Estimated by a model fitted to DFT

crystal	symmetry	system	method	remark	result
3C-SiC	F-43m	Mo-on-Si substitution with the Mo_C substitutional defect as its nearest neighbour	surrogate HSE06	-	binding energy for E_F pinned at the valence band's top -1.03 eV
zinc-blende SiGe	-	interstitial sodium beside a lithium interstitial, an ordered alloy	ML-predicted HSE06	-	association energy for Li_i(+1) + Na_i(+1) → Li_i–Na_i(+2) -0.23 eV
m-HfO2	-	Nb-on-Hf substitution in the first coordination shell of substitutional In on the Hf site	surrogate HSE06	shallow levels aren't counted	location of ε(-1/-2) above the valence band edge 4.74 eV
wurtzite GaN	-	complex of titanium on the gallium site and an yttrium atom occupying a gallium site	ML-HSE06	-	fixed-charge binding energy for Ti_Ga(+1) + Y_Ga(0) → Ti_Ga–Y_Ga(+1) 0.17 eV
wurtzite AlN	-	As substituting for Al and Nb substituting for Al side by side	ML-predicted HSE06	-	binding energy (attraction positive) for As_Al(0) + Nb_Al(+1) → As_Al–Nb_Al(+1) 0.85 eV
monoclinic ZrO2	P21/c	Cu interstitial beside a Cl atom occupying an O site	estimated HSE06	shallow levels aren't counted	energy of the +3/+2 transition above the valence band top 2.06 eV
zinc-blende ZnS	-	nearest-neighbour configuration of the In-on-Zn substitution and the Sn-on-Zn substitution	ML-HSE06	shallow levels aren't counted	transition level above valence band (+1/-1) 3.04 eV
HfSiO4	-	Cd_i in charge state 0, zircon-type	surrogate r2SCAN	-	migration energy 0.26 eV